Estimates for ideal, clean interfaces

We ran ML-estimated r2SCAN+rVV10 on hexagonal Ru(0001) covered by tetragonal CuAu(101) and found that its separation work is 3.43 J/m^2.
We ran ML-estimated r2SCAN+rVV10 on cubic Li2Se(110) covered by hexagonal SrAs(10-10) and found that its separation work is 0.82 J/m^2.
When tetragonal Zr3Te(110) covered by cubic BaNbO3(100) is calculated with ML-estimated r2SCAN+rVV10, the separation work is 3.01 J/m^2.
We ran ML-estimated r2SCAN+rVV10 on tetragonal CuMnAs(001) covered by tetragonal Gd2BiO2(001) and found that its separation work is 2.8 J/m^2.
We ran ML-estimated r2SCAN+rVV10 on cubic PdCu3(111) covered by orthorhombic CuSe2(101) and found that its separation work is 1.75 J/m^2.
We ran ML-estimated r2SCAN+rVV10 on I4/m Ba2CaWO6(112) on Pnma LaScO3(001) and found that its separation work is 2.83 J/m^2.
We ran ML-estimated r2SCAN+rVV10 on tetragonal MgGeAs2(110) covered by hexagonal Hf2S(10-12) (remark: this method failed a lab check: work of separation) and found that its separation work is 2.7 J/m^2.
We ran ML-estimated r2SCAN+rVV10 on monoclinic Ba2Bi2O5(100) covered by orthorhombic MoP2(021) (remark: this method failed a lab check: work of separation) and found that its separation work is 1.28 J/m^2.
When tetragonal AgAlSe2(101) covered by TiSi2(111) (Fddd) is calculated with ML-estimated r2SCAN+rVV10 (remark: this method failed a lab check: work of separation), the separation work is 1 J/m^2.
We ran ML-estimated r2SCAN+rVV10 on orthorhombic InGaN2(010) [wurtzite (10-10)] covered by orthorhombic Si2N2O(100) and found that its separation work is 2.61 J/m^2.
We ran ML-estimated r2SCAN+rVV10 on Pm-3m TlBr(110) on F-43m GaN(110) and found that its separation work is 0.66 J/m^2.
We ran ML-estimated r2SCAN+rVV10 on Pm-3m HfRu(100) on P63mc ZnO(10-10) (remark: this method failed a lab check: work of separation) and found that its separation work is 2.93 J/m^2.
We ran ML-estimated r2SCAN+rVV10 on trigonal Zr5Te6(10-11) covered by cubic ThRh3(110) and found that its separation work is 2.82 J/m^2.
When cubic SrTe(100) covered by monoclinic MgWO4(010) is calculated with ML-estimated r2SCAN+rVV10, the separation work is 0.77 J/m^2.
We ran ML-estimated r2SCAN+rVV10 on I41/amd MoB(001) on P63mc ZnO(10-10) (remark: this method failed a lab check: work of separation) and found that its separation work is 1.68 J/m^2.
When orthorhombic Ni2Ge(100) covered by hexagonal MoC(10-11) is calculated with ML-estimated r2SCAN+rVV10, the separation work is 3.92 J/m^2.
When hexagonal TaB2(0001) covered by orthorhombic Y3Ge5(001) is calculated with ML-estimated r2SCAN+rVV10, the separation work is 3.49 J/m^2.
When Cmcm YSi(001) on F-43m GaAs(110) is calculated with ML-estimated r2SCAN+rVV10 (remark: this method failed a lab check: work of separation), the separation work is 1.13 J/m^2.